According to ML-r2SCAN+rVV10, Os(0001) on Ni2Si(101) (Co2Si structure) (remark: this method failed a lab check) has a work of separation of 4.69 J/m^2.
According to ML-r2SCAN+rVV10, Na(110) deposited on Na₂O(111) (remark: this method failed a lab check) has a work of separation of 0.27 J/m^2.
At the ML-r2SCAN+rVV10 level, Ta(110) deposited on RuO₂(101) (remark: this method failed a lab check) shows a work of separation of 5.32 J/m^2.
According to ML-r2SCAN+rVV10, Ga(010) deposited on TiO2-terminated BaTiO₃(001) (remark: this method failed a lab check) has a work of separation of 1.03 J/m^2.
At the ML-r2SCAN+rVV10 level, Cu3Au(111) on V-ended V3Si(111) (A15 structure) (remark: this method failed a lab check) shows a work of separation of 3.35 J/m^2.
According to ML-r2SCAN+rVV10, CuZn(110) on SrMoO3(110) (cubic perovskite structure) (remark: this method failed a lab check) has a work of separation of 1.38 J/m^2.
According to ML-r2SCAN+rVV10, Ir(001) deposited on B-terminated Ta₂B(001) (remark: this method failed a lab check) has a work of separation of 5.94 J/m^2.
According to ML-r2SCAN+rVV10, Y(0001) deposited on TiO2-terminated BaTiO₃(001) (remark: this method failed a lab check) has a work of separation of 3.25 J/m^2.
At the ML-r2SCAN+rVV10 level, Nb(110) deposited on RuO₂(100) (remark: this method failed a lab check) shows a work of separation of 5.41 J/m^2.
At the ML-r2SCAN+rVV10 level, Pb(111) deposited on ZnF₂(100) (remark: this method failed a lab check) shows a work of separation of 0.28 J/m^2.
According to ML-r2SCAN+rVV10, TiN(001) deposited on Si₂N₂O(110) (remark: this method failed a lab check) has a work of separation of 1.57 J/m^2.
At the ML-r2SCAN+rVV10 level, AgMg(110) on Ti-ended Ti2GaC(0001) (211 MAX structure) (remark: this method failed a lab check) shows a work of separation of 3.10 J/m^2.
According to ML-r2SCAN+rVV10, Sb(0001) deposited on YTaO₄(010) (remark: this method failed a lab check) has a work of separation of 0.30 J/m^2.
According to ML-r2SCAN+rVV10, Ni(111) deposited on Mo-terminated MoC(0001) (remark: this method failed a lab check) has a work of separation of 5.02 J/m^2.
According to ML-r2SCAN+rVV10, Pt₃Sn(111) deposited on B-terminated NbB₂(0001) (remark: this method failed a lab check) has a work of separation of 2.97 J/m^2.
At the ML-r2SCAN+rVV10 level, CuZn(110) on Si2N2O(110) (sinoite structure) (remark: this method failed a lab check) shows a work of separation of 1.58 J/m^2.
According to ML-r2SCAN+rVV10, RuAl(110) deposited on TaN-terminated Ta₂N(101̄1) (remark: this method failed a lab check) has a work of separation of 3.33 J/m^2.
According to ML-r2SCAN+rVV10, Rh(001) deposited on Li₂SiO₃(100) (remark: this method failed a lab check) has a work of separation of 0.76 J/m^2.
According to ML-r2SCAN+rVV10, Tl(0001) on BeAl2O4(101) (olivine structure) (remark: this method failed a lab check) has a work of separation of 0.58 J/m^2.
According to ML-r2SCAN+rVV10, Sr(111) deposited on YOF(0001) (remark: this method failed a lab check) has a work of separation of 0.42 J/m^2.
According to ML-r2SCAN+rVV10, Au(111) deposited on WB(112) (remark: this method failed a lab check) has a work of separation of 2.57 J/m^2.
At the ML-r2SCAN+rVV10 level, Ag(111) deposited on Nb-terminated NbB₂(0001) (remark: this method failed a lab check) shows a work of separation of 3.26 J/m^2.
According to ML-r2SCAN+rVV10, Ag(111) deposited on B-terminated W₂B(001) (remark: this method failed a lab check) has a work of separation of 2.38 J/m^2.
According to ML-r2SCAN+rVV10, TiAl(101) deposited on NbN(110) (remark: this method failed a lab check) has a work of separation of 3.72 J/m^2.
According to ML-r2SCAN+rVV10, CuPd(110) on InTaO4(−111) (wolframite structure) (remark: this method failed a lab check) has a work of separation of 1.26 J/m^2.
According to ML-r2SCAN+rVV10, CuAu(101) deposited on YSi(111) (remark: this method failed a lab check) has a work of separation of 2.39 J/m^2.
According to ML-r2SCAN+rVV10, K(110) deposited on Mo₂C(111) (remark: this method failed a lab check) has a work of separation of 1.15 J/m^2.
At the ML-r2SCAN+rVV10 level, Pt₃Sn(111) deposited on YAlO₃(100) (remark: this method failed a lab check) shows a work of separation of 1.26 J/m^2.
According to ML-r2SCAN+rVV10, Ru(0001) deposited on LaAlO₃(112̄0) (remark: this method failed a lab check) has a work of separation of 1.52 J/m^2.
According to ML-r2SCAN+rVV10, In(101) deposited on BaO-terminated BaTiO₃(001) (remark: this method failed a lab check) has a work of separation of 0.57 J/m^2.
At the ML-r2SCAN+rVV10 level, Fe(110) deposited on TiN(110) (remark: this method failed a lab check) shows a work of separation of 3.72 J/m^2.
According to ML-r2SCAN+rVV10, V(110) on SrO-ended SrTiO3(001) (cubic perovskite structure) (remark: this method failed a lab check) has a work of separation of 1.47 J/m^2.